CeTh6HfO16 in F-43m; ML-r2SCAN; average electron effective mass: 23 m₀
ordered Cs0.5K3Rb0.5Ag2F9 in P1; ML-r2SCAN; average electron effective mass: 7 m₀
MnInF5·2H2O in Imma; ML-r²SCAN+U; average electron effective mass: 0.5 m₀
CaPdCl6 in P-31c; ML-r²SCAN+rVV10; average electron effective mass: 6 m₀